Wherever a method is named below, the value is a machine-learned estimate of what it would give, not a calculation or measurement. Some random noise has been added.

For the defect in Ge made by adding one O atom in an interstitial position to the dopant-decorated vacancy AsV, we find the ML-HSE06 incremental binding energy (separate cluster and interstitial minus the combined complex, all neutral) to be 1.8 eV.
For a system consisting of the Ru(0001)-on-TaN(10-10) (tungsten carbide structure) interface carrying S at 8.3 atoms per nm² (remark: not checked against measurements), the ML-r2SCAN separation energy per unit area (after relaxation, impurity kept on the side that minimizes the energy) is about 0.0 J/m2.
The table lists the ML-r2SCAN segregation energy (minimum dopant energy over interface sites minus its energy within the semiconductor) for Nb at an interstitial site located at the Si(001)/YSe boundary (remark: an idealized interface) as about -0.32 eV.
With the ML-r2SCAN+rVV10 functional, the impurity-modified work of separation for Al(001) bonded to B-ended aluminium diboride-type AlB2(0001) with F at a dose of 8.6e14 cm^-2 in between (remark: this method has passed no lab check, and failed one on pairs that react) works out to about 1.7 J/m².
The ML-r2SCAN number for the segregation energy (negative when the best interface site is more stable than a site inside the semiconductor) of the Hf interstitial at the plane of contact between V3Ge and Si(110) (remark: an idealized interface) is about -3.08 eV.
Property: relaxed separation work (lower of the values for leaving the impurity on the film or on the substrate); system: the Mg(0001)/CaF2(111) (fluorite structure) stack with C at a dose of 1.0e15 cm^-2 between the layers (remark: this method failed a lab check: a work of adhesion's change between two substrates); ML-r2SCAN+rVV10 value: 0.7 J/m2.
The value we adopt for the ML-HSE06 trap binding energy (last interstitial only, all species neutral, positive if trapped) of the Li_i defect added to a cluster of three Bi substituted next to a vacancy in Ge is 1.15 eV.
Our ML-HSE06 estimate of the total vacancy-dopant binding energy for the dopant-decorated vacancy P3GaV in Si (Fd-3m) (remark: all defects neutral) is 6.61 eV.
Question: For the Ce(001)/Ta2C(01-11) (anti-CdI2 structure) interface with P at 1.20 monolayer coverage (remark: not checked against measurements), what is the relaxed separation work in ML-r2SCAN? Answer: about 2.0 J/m2.
According to ML-r2SCAN, the segregation energy per atom (most stable interface position minus a position inside the semiconductor) for one N atom in place of a host Ge atom at the junction of TiSi and Ge(111) (remark: an idealized interface) equals -4.2 eV.
Q: What is the ML-r2SCAN+rVV10 relaxed separation work for Cu(111) deposited over S at a coverage of 0.56 ML on paratellurite-type TeO2(101) (remark: this method failed a lab check: a work of adhesion's change between two substrates)? A: about 0.4 J/m2.
ML-HSE06 | the O_Si substitutional defect directly beside interstitial Al in SiGe, ordered as zinc blende (the real alloy is random) | neutral-pair binding energy (positive when the pair is more stable than its separate neutral parts) | 4.3 eV
